Values estimated by a neural network.

B4 N2 O3 (#8) was studied in ML-HSE, where its predicted energy band gap equals 6.23 eV.
The (012) face of bismuth indium selenide (BiInSe) (#62) (from the bulk band edges) was studied in ML-HSE, where its ionization potential (IP) equals 5.39 eV.
Within ML-r2SCAN+U, the Tl_Si + Si_Tl antisite pair in Al1 O6 Si1 Ti1 Tl1 (#88) (charge: 0) is found to have an energy cost of swapping two nearby atoms of 3.64 eV.
Within ML-r²SCAN, the (11-24) surface of Hf4Mn12N21 (P-62m) is found to have a surface energy γ of 1.68 J/m^2.
Within ML-r2SCAN+U, Mo2 O8 Pa1 U1 W2 (#2) is found to have a predicted energy band gap of 0.22 eV.
Within ML-r2SCAN+rVV10, intermetallic Ag<sub>8</sub>PdPt<sub>3</sub> (#123) is found to have a formation enthalpy of -0.04 eV atom⁻¹.
Within ML-r2SCAN with HSE06 band edges, Pd on Cu's site in Cu2O (Pn-3m) (in the growth that favours it most) (remark: further charges may be stable) is found to have an E<sub>form</sub> (E<sub>F</sub> at midgap) of 1.16 eV.
Within an ML model of a dielectric-dependent hybrid+SOC, Sr0.5Ca0.5TiO3/Sr0.5Pb0.5TiO3 on Sr0.5Ca0.5ZrO3(001) (remark: this method failed a lab check) is found to have a VBO (first layer relative to the second layer) of -0.65 eV.
Al2 As2 Cd1 Te1 (#36) was studied in ML-r²SCAN, where its predicted energy band gap equals 1.92 eV.
R3m Ga3PO7(11-20) on Immm K2PtS2(013), fit 2 was studied in ML-r2SCAN+rVV10 with HSE06 band edges, where its VBO (film relative to the substrate) equals -2.89 eV.
Within ML-r2SCAN with hybrid band edges, amorphous Sc0.8Tm0.2Te1.09N0.27 on GaN (remark: a learned potential made the glass; this method failed a lab check; 4f levels left out) is found to have a conduction-band offset ΔE<sub>c</sub> (insulator minus the semiconductor) of 0.88 eV.
Within ML-r2SCAN with HSE06's shift, amorphous 52.6TiO<sub>2</sub>-42.1MgO-5.3B<sub>2</sub>O<sub>3</sub> (mol%) (remark: a learned potential made the glass; this method failed a lab check) is found to have a predicted Tauc band gap of 4.28 eV.